However they are worded, all statements below give machine-learned estimates of the named method's results, not calculations or measurements. Some random noise has been added.

For the Fe interstitial held at a vacancy whose nearest neighbours include one Si in diamond-cubic germanium, we find the estimated DFT-HSE06 interstitial binding energy (relative to the existing neutral cluster and a distant neutral interstitial, positive if bound) to be 4.2 eV.
Estimated r2SCAN+rVV10 | a layer of Cu(001) on a substrate of TiO2-terminated cubic perovskite-type BaTiO3(001) with Si at 5.0 atoms per nm² sandwiched between them (remark: this method failed a lab check: a work of adhesion's change between two substrates) | relaxed work of separation (cost per unit area of detaching the film, with the impurity on the more favourable face) | 1.8 J/m²
When C at an interstitial site at the boundary between Si(001) and a film of a-SiO1.22N0.52 (remark: an idealized interface; a learned potential made the glass) is treated with estimated DFT-r2SCAN, the segregation energy (minimum dopant energy over interface sites minus its energy within the semiconductor) is about -1.1 eV.
As for a pair made of a rhenium-on-germanium substitution and vanadium at an interstitial site in zincblende SiGe (#216, an ordered alloy), the pair binding energy (energy cost of separating the pair) for neutral pair from neutral constituents with estimated DFT-HSE06 comes out at 2.2 eV.
With the estimated DFT-r2SCAN functional, the work of separation (relaxed separated slabs minus the joined interface, per unit area, with the impurity on its preferred side) for the W(110)/delafossite-type PtCoO2(11-20) interface after the addition of a sheet density of 1.0e15 C atoms per cm² (remark: not checked against measurements) works out to 1.7 J/m².
